Rough figures, taken from calculations and perturbed at random

| compound | symmetry | system | functional | remark | result |
|---|---|---|---|---|---|
| 4H-SiC | P63mc | Be on Si's site next to Sc on Si's site | approximate HSE06 hybrid DFT | Be_Si–Sc_Si can rearrange into a lower defect | acceptor ionization energy (0/−) 0.09 eV |
| alpha-quartz silica | P3_221, No. 154 | N on the O site adjacent to S on the O site | approximate HSE06 hybrid DFT | - | acceptor ionization energy (0/−) 3.65 eV |
| diamond cubic silicon | - | C on a lattice site adjacent to Te on a lattice site | approximate HSE06 hybrid DFT | - | (+/0) thermodynamic transition level above the valence band edge 0.85 eV |
| IGZO (InGaZnO4) | P2/m, No. 10 | N on the O site adjacent to a vacant O site, ordered alloy structure | approximate HSE06 hybrid DFT | - | (+/−) thermodynamic transition level above the valence band edge 2.8 eV |
| HZO (HfZrO4) | Pc, No. 7 | Al on the Hf site adjacent to Ti on the Hf site, ordered alloy structure | approximate HSE06 hybrid DFT | Al_Hf–Ti_Hf can rearrange into a lower defect | (2−/3−) thermodynamic transition level above the valence band edge 5.08 eV |
| baddeleyite-type hafnia | - | Nb on the Hf site adjacent to a vacant O site | approximate HSE06 hybrid DFT | - | (2+/+) thermodynamic transition level above the valence band edge 3.16 eV |
| bixbyite yttria | - | Ca on the Y site adjacent to Zr on the Y site | approximate HSE06 hybrid DFT | - | (+/0) thermodynamic transition level above the valence band edge 0.54 eV |
| cubic indium(III) oxide | - | Mo on the In site adjacent to Zr on the In site | approximate HSE06 hybrid DFT | - | (4+/3+) thermodynamic transition level above the valence band edge 0.92 eV |
| wurtzite aluminum nitride | P6_3mc, No. 186 | Si on the Al site adjacent to Zr on the Al site | approximate HSE06 hybrid DFT | - | (2+/+) thermodynamic transition level above the valence band edge 3.73 eV |
| h-boron nitride | - | Be on the B site adjacent to C on the N site | approximate HSE06 hybrid DFT | - | (+/0) thermodynamic transition level above the valence band edge -0.11 eV |
| hexagonal gallium nitride | - | C on the Ga site adjacent to Ge on the Ga site | approximate HSE06 hybrid DFT | at or just beyond a band edge in HSE06 | (+/0) thermodynamic transition level above the valence band edge 3.7 eV |
| tetragonal germania | - | Al on the Ge site adjacent to N on the O site | approximate HSE06 hybrid DFT | Al_Ge–N_O(+4) may not be converged; Al_Ge–N_O(+3) has rearranged away from the named sites | (4+/3+) thermodynamic transition level above the valence band edge 0.88 eV |